Machine-learning estimates, not calculations

Within ML-predicted r2SCAN+rVV10, fcc Pt(110)/cubic FeNi₃(110) is found to have an ideal work of separation (W_sep) of 4.7 J m⁻².
cubic TiN(100)/tetragonal NbP(101) was studied in ML-predicted r2SCAN+rVV10, where its ideal work of separation (W_sep) equals 1.4 J m⁻².